Estimated by a model fitted to DFT

SiC (P63mc), vanadium migration by the vacancy mechanism, 4H, on Si's site, paired with a vacancy of Si, charge +2 by ML-estimated hybrid DFT (HSE06) -> migration barrier 5.82 eV
monoclinic hafnium oxide, Br hopping between interstitial positions, q = +3 by ML-estimated DFT (r2SCAN) -> migration barrier 2.32 eV
θ-alumina (C2/m), Cr–Cl defect pair (Crᵢ–Cl_O) by ML-estimated hybrid DFT (HSE06) (remark: shallow levels aren't counted) -> (0/-1) level relative to the valence band maximum 6.47 eV
gallium nitride (GaN), vacancy–Y defect pair (V_Ga–Y_Ga) by ML-hybrid DFT (HSE06) -> Eb (positive if bound) for Y_Ga⁰ + V_Ga⁺¹ -> (Y_Ga-V_Ga)⁺¹ 0.46 eV
aluminum nitride (AlN), Re–As defect pair (Re_Al–As_Al) by ML-hybrid DFT (HSE06) -> Eb (positive if bound) for As_Al⁰ + Re_Al⁺¹ -> (As_Al-Re_Al)⁺¹ 0.75 eV
silicon (Si), Pt–Au defect pair (Pt_Si–Au_Si) by ML-predicted hybrid DFT (HSE06) (remark: shallow levels aren't counted) -> (0/-1) level relative to the valence band maximum 0.57 eV